# Predictions of a model fitted to DFT for known or invented materials (not calculations)

Within ML-r2SCAN+rVV10 shifted to the HSE06 gap, the potassium gadolinium ruthenium selenide KGdRuSe4 (space group P2_1, no. 4) is found to have a Δn(589 nm) of 1.02.
NiSeCl6 (space group P-31c, no. 163) was studied in ML-r2SCAN+U+rVV10 shifted to the HSE06 gap, where its Δn(589 nm) equals 0.098.
Cu16Ga15WSe24S8 (space group P1) was studied in ML-r2SCAN shifted to the HSE06 gap, where its Δn(589 nm) equals 0.123.
C10H22GaPt (space group P-1, no. 2) was studied in ML-r2SCAN+rVV10 shifted to the HSE06 gap, where its Δn(589 nm) equals 0.140.